Machine-learning estimates for materials that may not exist (not first-principles results):

Compound  Space group  System  Method  Remark  Result
Sr<sub>2</sub>Au<sub>2</sub>Al (1 1 0) surface  No. 12  -  ML-r²SCAN  -  surface energy 0.64 J/m2
ZrAl<sub>2</sub>Ga  No. 123  -  ML-r²SCAN  -  unscreened plasma frequency 6.83 eV
ScNi on 3C-SiC(110)  -  -  ML-r²SCAN with HSE06 band edges  this method failed a lab check  electron Schottky barrier 0.51 eV
a-Y<sub>17.2</sub>Al<sub>12.2</sub>Hf<sub>8.8</sub>O<sub>61.8</sub>  -  -  ML-r²SCAN+rVV10  a learned potential made the glass  modulus of elasticity 129 GPa
interface between largely disordered RuTl and a-Al<sub>2</sub>O<sub>3</sub>  -  -  ML-r²SCAN  a learned potential made the glass  unrelaxed interfacial separation energy per unit area 0.57 J/m2
Sr6Cd2SeS7  P3m1  temperature: 300  ML-r²SCAN  -  mean κ<sub>lat</sub> at 300 K with no phonon–isotope scattering (r2SCAN phonon BTE) 3.5 W m-1 K-1
NaTa<sub>12</sub>Mn<sub>3</sub>C<sub>6</sub>Br<sub>6</sub>  No. 189  -  ML-r²SCAN  -  predicted E<sub>gap</sub> 0.00 eV
SrTi<sub>3</sub>O<sub>8</sub> (1 0 1) surface  No. 12  from the bulk band edges  ML-HSE  -  ionization potential (IP) 7.55 eV